Formula, Method, Remark, Electron Schottky barrier [eV]
AgZn/ZnO (10-10) contact, ML-r2SCAN with HSE06 band edges, this method failed a lab check, 0.1
"TaV2/Si (001) contact, with Ca segregated at the interface", ML-r2SCAN with HSE06 band edges, this method failed a lab check, 0.3
Nb3Au/InGaAs2 (001) contact, ML-r2SCAN with HSE06 band edges, this method failed a lab check, -0.1
NbS on CdS(0001), ML-r2SCAN with HSE06 band edges, this method failed a lab check, 0.0
Sc3In/O-terminated diamond (001) contact, ML-r2SCAN with HSE06 band edges, this method failed a lab check, 3.3
ZrIr2/CdSe (0001) contact, ML-r2SCAN with HSE06 band edges, this method failed a lab check, -0.5
Ti2Pd3/ZnS (001) contact, ML-r2SCAN with HSE06 band edges, this method failed a lab check, 1.1
TiSi2/GaN (0001) contact, ML-r2SCAN with HSE06 band edges, this method failed a lab check, 0.5
YB12/Ge (110) contact, ML-r2SCAN with HSE06 band edges, this method failed a lab check, 0.5
Hf5Si3/GaN (000-1) contact, ML-r2SCAN with HSE06 band edges, this method failed a lab check, 0.7
VB2/In2AsP (001) contact, ML-r2SCAN with HSE06 band edges, this method failed a lab check, -0.1
ScAu on O-terminated diamond(001), ML-r2SCAN with HSE06 band edges, this method failed a lab check, 3.7